Output of a DFT surrogate for materials that may not exist (not simulated directly):

1. lithium cerium telluride LiCeTe2 in No. 166, (10-11) surface, from the bulk band edges: ML-r2SCAN+rVV10 IP 4.46 eV
2. bismuth magnesium zinc oxide Bi3MgZn2O8 in No. 2: ML-r2SCAN, quasi-harmonic to first order r²SCAN orientation-averaged coefficient of linear thermal expansion at 300 K 9.1 10⁻⁶/K
3. nickel aluminum germanide NiAl6Ge2 in No. 189: ML-r2SCAN+rVV10, from the Fermi surface average plasma frequency ωp 5.69 eV
4. NiSi2 (111) with an Al (001) overlayer: ML-r2SCAN+rVV10 (remark: this method failed a lab check) work of interfacial separation per unit area 2.00 J m⁻²
5. Pd-W compound Pd3W in No. 225: ML-r2SCAN average linear thermal expansion coefficient at 300 K 10.7 10⁻⁶/K
6. Sr-Cu-Zn compound Sr2CuZn3 in No. 8: ML-r2SCAN modulus of elasticity in shear 15.3 GPa
7. ordered MgTe0.75Se0.25 in No. 25, neutral missing Mg atom (v_Mg), Mg-rich chemical potentials: ML-r2SCAN+rVV10 E_f 4.29 eV
8. lead tungsten oxide PbW4O12 in No. 7, (0 1 0) surface: ML-r2SCAN DFT-r2SCAN adsorption energy of atomic fluorine -1.38 eV
9. Sc8SbAs3Se4 in No. 166: ML-r2SCAN+rVV10 E_f -1.68 eV atom⁻¹
10. CaSeO4 in I41/a, N on O's site: ML-r2SCAN with HSE06 band edges (remark: further charges may be stable) charge-state transition level (+1/0) referenced to the VBM 2.37 eV
11. VIn2SnBi2Te6 in No. 111: ML-r2SCAN+rVV10 modulus of elasticity in shear 15.1 GPa
12. Sn-terminated Ti2SnC (0001) with a Pd (001) overlayer: ML-r2SCAN+rVV10 (remark: this method failed a lab check) work of interfacial separation per unit area 3.75 J m⁻²